Estimated by a model fitted to DFT

crystal	method	remark	work of separation [J/m²]
orthorhombic YGe(001) deposited on α-CdP2(100)	estimated r²SCAN+rVV10	this method failed a lab check: work of separation	1.28
tetragonal Ta2Si(112) deposited on SiO2(101) [P4_12_12]	estimated r²SCAN+rVV10	this method failed a lab check: work of separation	2.92
pyrochlore Gd2Sn2O7(110) deposited on tetragonal LaOF(100)	estimated r²SCAN+rVV10	-	0.92
C40 NbGe2(10-11) deposited on TiSi2-type RuAl2(101)	estimated r²SCAN+rVV10	this method failed a lab check: work of separation	2.92
CsCl-type NdHg(110) deposited on fluorite-type NiSi2(111)	estimated r²SCAN+rVV10	-	2.4
Pm-3m SrMg(100) on R-3m B6P(10-11)	estimated r²SCAN+rVV10	this method failed a lab check: work of separation	2.88
P6/mmm YCu5(10-10) on Pnma Sr2Ge(001)	estimated r²SCAN+rVV10	this method failed a lab check: work of separation	1.64
trigonal Ti6O(0001) deposited on tetragonal Nb5Si3(110)	estimated r²SCAN+rVV10	-	4.89
P63/mmc PtSb(10-11) on Im-3m W(111)	estimated r²SCAN+rVV10	-	3.91
CuZn(110) bonded to ZrSi(210) (FeB structure)	estimated r²SCAN+rVV10	this method has passed no lab check, and failed one on pairs that react	2.64
P63/mcm Sc5Ge3(10-11) on Im-3m Nb(110)	estimated r²SCAN+rVV10	-	2.86
Hf(0001) bonded to Sr-terminated SrZrO3(101) (orthorhombic perovskite structure)	estimated r²SCAN+rVV10	this method failed a lab check: a work of adhesion's change between two substrates	1.4
hexagonal AlB2(0001) deposited on tetragonal ZnGa2S4(100)	estimated r²SCAN+rVV10	this method failed a lab check: work of separation	0.86
R-3m LaCuO2(01-12) on P-42m AgIn5Se8(001)	estimated r²SCAN+rVV10	-	0.53
Na(110) bonded to MoSi-terminated Mo3Si(001) (A15 structure)	estimated r²SCAN+rVV10	this method has passed no lab check, and failed one on pairs that react	1.52
K(110) bonded to MoN(0001) (δ-MoN structure)	estimated r²SCAN+rVV10	this method has passed no lab check, and failed one on pairs that react	1.56
Na(110) bonded to LiYF4(101) (scheelite structure)	estimated r²SCAN+rVV10	this method failed a lab check: a work of adhesion's change between two substrates	0.43
cubic K2Se(110) deposited on cubic MgS(100)	estimated r²SCAN+rVV10	-	0.45
cubic MgPd(110) deposited on cubic Ti2C(100)	estimated r²SCAN+rVV10	-	2.39
hexagonal AlN(11-20) deposited on orthorhombic K2S3(010)	estimated r²SCAN+rVV10	-	0.82
cubic HfRu(100) deposited on CsCl-type YbIn(111)	estimated r²SCAN+rVV10	-	3.81
Pm-3m YPt3(100) on Pnnm InS(010)	estimated r²SCAN+rVV10	this method failed a lab check: work of separation	2.26
hexagonal Sm(0001) deposited on trigonal BaMg2As2(0001)	estimated r²SCAN+rVV10	this method failed a lab check: work of separation	1.3
CuAu(101) on HfO2(−111) (baddeleyite structure)	estimated r²SCAN+rVV10	this method failed a lab check: a work of adhesion's change between two substrates	0.86